These notes report only estimates from a machine-learned model of what the named methods would give, not calculations or measurements. Some random noise has been added.

The value we adopt for the ML-HSE06 neutral-pair binding energy of the 1NN complex of an interstitial Hf atom with the Sc interstitial in cubic BN is 2.3 eV.
Within ML-r2SCAN, the segregation energy (energy change on moving the dopant from inside the semiconductor to its most stable interface site) for a single Se atom replacing Si at the interface of Si(001) with an overlayer of LaCu2 (remark: an idealized interface) comes to -3.1 eV.
Going by ML-HSE06, the binding energy (neutral pair relative to its separate neutral parts, positive if bound) for a single N atom replacing As adjacent to Nb at an interstitial site in In0.5Ga0.5As, with In and Ga in alternate (001) planes (the real alloy is mostly random) should be 1.5 eV.
Evaluating the best-site segregation energy (interface minus semiconductor interior) for an interstitial Ag atom placed at the ReSi-on-SiGe(001) interface (remark: an idealized interface) with ML-r2SCAN gives -2.16 eV.
Based on ML-HSE06, the total binding energy (fully separated minus clustered, neutral charge states throughout) for the Be2BiV complex in Ge is estimated at 3.21 eV.
With the ML-HSE06 functional, the binding energy for a single Ni atom replacing Hf directly beside the V_O defect in HfO2 (P21/c) (remark: all defects neutral) works out to about 4.8 eV.
The ML-r2SCAN value of the relaxed separation work for the Cu(001)-on-ScB2(10-11) (aluminium diboride structure) interface carrying an amount of S equivalent to 0.38 ML (remark: not checked against measurements) is 1.0 J/m2.
As for a complex of Zn at an interstitial site and the Cl interstitial at nearest-neighbour separation in wurtzite AlN (remark: all defects neutral), the defect-defect binding energy with ML-HSE06 comes out at about 3.4 eV.
The ML-HSE06 neutral binding energy (referenced to the two isolated neutral defects, positive if pairing is favoured) for SiGe, ordered as zinc blende (the real alloy is random) containing O on the Ge sublattice and one H atom in an interstitial position as nearest neighbours is about 1.9 eV.
Using ML-r2SCAN, we find that the segregation energy (best interface site versus semiconductor bulk, negative values favour pile-up) for Bi at a site normally held by Si at the Si(001) face beneath a layer of WSi2 (MoSi2 type) (remark: an idealized interface) is about -1.04 eV.
